Formula & Symmetry & Case & Functional & Result \\
\hline
C$_{8}$H$_{6}$ClKO$_{3}$ & No. 14 & - & ML-r²SCAN+rVV10 & effective hole mass 10.3 mₑ \\
Bi$_{6}$SnS$_{10}$ & No. 166 & - & ML-r²SCAN+rVV10 & effective hole mass 0.89 mₑ \\
C$_{5}$HF$_{4}$Pd & No. 10 & - & ML-r²SCAN+rVV10 & effective hole mass 3.7 mₑ \\
Ge$_{6}$H$_{4}$BrClO$_{3}$ & No. 6 & - & ML-r²SCAN+rVV10 & effective hole mass 1.09 mₑ \\
SrVO2N & P21 & - & ML-r2SCAN & effective hole mass 1.80 mₑ \\
In$_{3}$Co$_{2}$H$_{18}$Ir & No. 5 & - & ML-r²SCAN+rVV10 & effective hole mass 3.14 mₑ \\
Mg5Mo2N7 & P-1 & - & ML-r2SCAN & effective hole mass 4.3 mₑ \\
Li2Tl2PtO6 & C2/m & - & ML-r2SCAN & effective hole mass 2.20 mₑ \\
SrGa2Te4 & P4/nbm & carriers: holes & ML-HSE06 with spin-orbit coupling where it matters, averaged at 300 K, over all directions & average effective mass of holes with the HSE06 hybrid functional 0.53 mₑ \\
Ba$_{9}$AsCl$_{9}$F$_{12}$ & No. 15 & - & ML-r2SCAN & effective hole mass 14.5 mₑ \\
C$_{8}$H$_{14}$B$_{2}$F$_{8}$P$_{2}$ & No. 14 & - & ML-r²SCAN+rVV10 & effective hole mass 6.0 mₑ \\
Mg$_{2}$(BO$_{3}$)H & No. 160 & - & ML-r2SCAN & effective hole mass 4.2 mₑ \\